## zirconium in Im-3m, gallium dissolved at low concentration
ML-DFT-r2SCAN results
heat of solution from its element: -0.92 eV

## gold, chromium dissolved at low concentration
ML-DFT-r2SCAN results
heat of solution from its element: -0.25 eV

## molybdenum, gallium dissolved at low concentration
ML-DFT-r2SCAN results
heat of solution from its element: -0.22 eV

## elemental manganese in P4<sub>1</sub>32, silicon dissolved at low concentration
ML-DFT-r2SCAN results
heat of solution from its element: -0.84 eV